The following values are all machine-learning estimates of the named functional's results, rather than calculations or measurements. Some random noise has been added.

As for the Cr-on-Si substitution and In occupying one Ge site in adjacent positions in the SiGe, ordered as zinc blende (the real alloy is random) lattice, the binding energy (energy released when two neutral defects form a neutral pair) with ML-predicted HSE06 comes out at 0.1 eV.
Estimated interstitial trapping energy for germanium containing the Na interstitial attached to the dopant-decorated vacancy N3V (remark: all defects neutral) (ML-predicted HSE06): 3.3 eV.
[ML-predicted HSE06] The interstitial-to-cluster binding energy for Ge containing an interstitial O atom attached to a monovacancy with two Al substituted in its first shell (remark: all defects neutral) is 3.2 eV.
Estimated total vacancy-dopant binding energy for a cluster of two S and one Al substituted next to a vacancy in Si (remark: all defects neutral) (ML-predicted HSE06): 7.29 eV.
The ML-predicted HSE06 number for the binding energy (separated minus paired, all defects neutral) of an interstitial Pd atom and Ni substituting for Ge in adjacent positions in the SiGe (F-43m) lattice is about 1.6 eV.
ML-predicted HSE06 | a vacancy whose nearest neighbours include one N in Si after capturing an interstitial Li atom (remark: all defects neutral) | interstitial-to-cluster binding energy | 1.98 eV
The entry for the NV cluster in Si after capturing the C_i defect records the ML-predicted HSE06 sequential binding energy (energy with which the preformed neutral cluster holds one further neutral interstitial) as 5.15 eV.
If ML-predicted HSE06 is used for the nearest-neighbour pair of the B_i defect and Na at an interstitial site in Si, the resulting neutral-pair binding energy is 1.72 eV.
In ML-predicted HSE06, the pair stabilization energy (energy saved by combining two neutral defects into a neutral complex) associated with the vanadium-on-Si substitution and the Y-on-Ge substitution in adjacent positions in the SiGe, ordered as zinc blende (the real alloy is random) lattice is 3.5 eV.
According to ML-predicted HSE06, the neutral-state binding energy for Ni occupying one Si site paired with the vanadium-on-Ge substitution at nearest-neighbour distance in SiGe (F-43m) equals about 2.2 eV.
